These notes report only estimates from a machine-learned model of what the named methods would give, not calculations or measurements. Some random noise has been added.

Within the estimated HSE06 approximation, the pair binding energy for the 1NN complex of a single vanadium interstitial with As occupying one C site in 4H-SiC (remark: all defects neutral) takes the value about 0.42 eV.
Question: For a layer of RuAl(110) on a substrate of W2C(111) (ζ-Fe2N structure) with 10.2 atoms of H per square nanometre sandwiched between them (remark: not checked against measurements), what is the impurity-modified work of separation in estimated r2SCAN? Answer: 2.2 J/m2.
The entry for Sb substituting for Ge at the interface of Ca5Si3 on Ge(111) (remark: an idealized interface) records the estimated r2SCAN segregation energy per atom (most stable interface position minus a position inside the semiconductor) as -1.03 eV.
The interfacial segregation energy that estimated r2SCAN assigns to a single Ni interstitial placed at the Lu5Si3-on-Si(001) interface (remark: an idealized interface) is -1.52 eV.
In the case of the first-neighbour pair formed by a substitutional Mg atom and an interstitial N atom in Si, the binding energy (separated minus paired, all defects neutral) from estimated HSE06 is 1.9 eV.
For a single Ti interstitial at an interface site in the Ru2Si (Co2Si type)/SiGe(110) stack (remark: an idealized interface), the segregation energy (energy change on moving the dopant from inside the semiconductor to its most stable interface site) expected from estimated r2SCAN is -2.4 eV.
The segregation energy (dopant energy at the best interface site minus that inside the semiconductor) obtained with estimated r2SCAN for an extra W atom between lattice sites at an interface site in the Ga/Si(110) stack (remark: an idealized interface) is -2.5 eV.
Within the estimated HSE06 approximation, the neutral-pair binding energy for the nearest-neighbour pair of Pt on the Ge sublattice and Ni at an interstitial site in Ge takes the value 1.2 eV.
Density functional theory with estimated HSE06 puts the interstitial binding energy (relative to the existing neutral cluster and a distant neutral interstitial, positive if bound) for Ge containing one vanadium atom in an interstitial position attached to a cluster of four In substituted next to a vacancy at 1.73 eV.
Our estimated HSE06 estimate of the pair binding energy for Si containing S occupying one Si site and the W interstitial as nearest neighbours (remark: all defects neutral) is about 0.95 eV.
